Approximate values: calculated results with some random noise added.

According to approximate r2SCAN+rVV10 with HSE06 band edges, the valence band offset ΔE_v (positive if lower in AlOCl) for AlOCl on Ca(OH)2 (remark: this method failed a lab check: barrier for holes) equals 3.16 eV.
Based on approximate DFT-HSE06, the pair binding energy ((Si_C-V_C)^-1 from Si_C^0 + V_C^-1, energy cost of separating the pair) for Si on C's site next to a vacancy of C in C (Fd-3m) is estimated at about 5.82 eV.
The approximate r2SCAN with HSE06 band edges number for the Schottky barrier Φ_p of CdS(000-1) with a TiAl overlayer (remark: this method failed a lab check: a barrier's change between two contacts on one III–V crystal; this method failed a lab check: a barrier's change between two nitrides or other such compounds on Si or Ge) is 2.1 eV.
The approximate DFT-HSE06 band offset shift (AlAs − GaAs) for the hydrogen interstitial at the interface between AlAs and the GaAs(001) substrate (1.56×10¹⁴ atoms/cm²) (remark: a nearly equal site gives another shift) is -0.08 eV.
Result for migration of the S interstitial in ordered zinc-blende In0.5Ga0.5As (neutral), approximate DFT-r2SCAN level, migration barrier ΔE_m in all three dimensions (upper limit): 1.7 eV.
When Li2Se(110) on trigonal GeO2(10-11) is treated with approximate r2SCAN+rVV10 with HSE06 band edges, the valence band offset ΔE_v (positive if lower in GeO2) is 3.5 eV.
In the case of P migration by the interstitial mechanism in ZnO (P63mc, wurtzite, charge +5) (remark: r2SCAN's barrier changed by +0.45 eV from the smaller supercell to the larger, so it may not be converged in the cell's size; In r2SCAN another form that isn't compact lies up to 0.2 eV below the one that the barrier counts from), the E_m (3D) from approximate DFT-r2SCAN is 2.8 eV.
Our approximate DFT-r2SCAN estimate of the E_rel (lowest found at r = 4.92 Å, q = -2, zero at the nearest pair) for N_O–Al_Hf in baddeleyite-type hafnium(IV) oxide is -0.26 eV.
Note that the approximate r2SCAN+rVV10 with HSE06 band edges valence band offset ΔE_v (positive if lower in Zn2PN3) for HfS3(001) on Zn2PN3(100) is about -1.57 eV.
Modelling P-doped a-Ni0.50Si0.50/Si contact sample 3 (dopant on Si site 4, layer 1, coordination: 1 Ni + 4 Si) with approximate r2SCAN (Ansatz, on VASP's structure), one finds that the segregation energy E_seg from the bulk is about -0.8 eV.
Method: approximate HSE06 + spin-orbit coupling; property: conduction band offset ΔE_c (positive if lower in InP); structure: InP/MgSe0.8125Te0.1875 on InP(110) (remark: this method failed a lab check: barrier for electrons); value: 0.9 eV.
The approximate DFT-HSE06 data give the pair binding energy (neutral pair from neutral constituents, energy cost of separating the pair) for F_O–C_O in ordered Hf0.5Zr0.5O2 (Pc, alloy with ordered site occupancy) as 1.70 eV.
The entry for Be_Ge or Be_Si at the Si0.5Ge0.5/Ge(001) heterointerface (1.55×10¹⁴ atoms/cm²) (remark: the alloy is an ordered stand-in) records the approximate DFT-r2SCAN substitutional impurity energy on the germanium site in the bulk region of Si0.5Ge0.5, referenced to the principal interface site as about 0.5 eV.
The approximate DFT-HSE06 prediction for the pair binding energy (neutral pair from neutral constituents, energy cost of separating the pair) of N on C's site next to a vacancy of C in 3C-SiC (F-43m) is 0.1 eV.
Using approximate r2SCAN (VASP, relaxed), we find that the segregation energy E_seg from the bulk for the Al-for-Si substitution at plane 4, site 8 (4-fold coordinated by Si) in wide sample 7 of the a-Ti0.50Si0.50-on-Si contact is -0.68 eV.
When a vacancy of O next to a vacancy of O in HfZrO4 (Pc, an ordered alloy) is treated with approximate PBE0, the pair binding energy ((V_O-V_O)^-2 from V_O^-1 + V_O^-1, energy cost of separating the pair) is about 0.32 eV.
For the valence band offset ΔE_v (positive if lower in GaAs) for InGaSb2(100) [zincblende (110)] on GaAs(110), the approximate r2SCAN+rVV10 with HSE06 band edges value is about 0.51 eV.
The approximate HSE06 + spin-orbit coupling prediction for the n-SBH change of the B-for-Si substitution at plane 3, site 1 (4-fold coordinated by Si) in a-Ni0.50Si0.50-on-Si contact sample 4 is 0.7 eV.
